crystal & space group & functional & isotopically pure average lattice thermal conductivity at 300 K (r2SCAN, BTE) [W/m-K] \\
\hline
RbSnGeSiP3 & I4/m & ML-r²SCAN+rVV10 & 1.2 \\
Sn$_{2}$CuIrRhHf$_{2}$Li & No. 160 & ML-r²SCAN+rVV10 & 1.1 \\